Estimates for ideal, clean interfaces

With ML-predicted r²SCAN+rVV10, we obtain for a Pt2Te3(0001)/TlI(010) stack (remark: this method failed a lab check: work of separation) a work per unit area to separate the interface into two free surfaces of 0.32 J/m^2.
Calculations on Fm-3m Al(111) on P-31m PbSb2O6(10-11) with ML-predicted r²SCAN+rVV10 (remark: this method failed a lab check: work of separation) yield a work per unit area to separate the interface into two free surfaces of 2.24 J/m^2.
With ML-predicted r²SCAN+rVV10, we obtain for a NiSb(10-10)/TiB2(0001) stack a work per unit area to separate the interface into two free surfaces of 3.27 J/m^2.
Calculations on an YF3(010)/ZrCoBi(110) stack with ML-predicted r²SCAN+rVV10 yield a work per unit area to separate the interface into two free surfaces of 0.7 J/m^2.